Predictions of a model fitted to DFT for possibly hypothetical materials:

orthorhombic potassium yttrium pentafluoride in Cmcm, orthorhombic, (100) face; ML-DFT (r2SCAN); surface formation energy 0.31 J m⁻²
CaMg4Si2SnP8 in P-31m; ML-r²SCAN+rVV10; E_form -0.54 eV atom⁻¹